Machine-learning estimates, not calculations

- VN(100) (Fm-3m) grown on Y₅Si₃(0001) (P6₃/mcm): estimated r2SCAN+rVV10 work of interfacial separation 1.6 J/m^2
- Cmcm VB(111) on Pm-3m PaIr3(110): estimated r2SCAN+rVV10 work of interfacial separation 5 J/m^2
- TaSi₂(10-10) (P6₄22) grown on BaBr₂(101) (Pnma): estimated r2SCAN+rVV10 (remark: this method failed a lab check: work of separation) work of interfacial separation 0.9 J/m^2
- NiB(010) (Cmcm) grown on CaO₂(001) (I4/mmm): estimated r2SCAN+rVV10 (remark: this method failed a lab check: work of separation) work of interfacial separation 0.8 J/m^2
- interface between Ni(111) and TaC(001): estimated r2SCAN+rVV10 (remark: this method has passed no lab check, and failed one on pairs that react) work of separation (WoS) 3.3 J/m^2
- Ir₃Si₄(100) (Pnma) grown on SrH₂(100) (Pnma): estimated r2SCAN+rVV10 (remark: this method failed a lab check: work of separation) work of interfacial separation 1.8 J/m^2
- SrAg₅(10-10) (P6/mmm) grown on Mg₂PN₃(100) (Cmc2₁): estimated r2SCAN+rVV10 (remark: this method failed a lab check: work of separation) work of interfacial separation 1.2 J/m^2
- Mo(111) (Im-3m) grown on Cu(110) (Fm-3m): estimated r2SCAN+rVV10 work of interfacial separation 3.8 J/m^2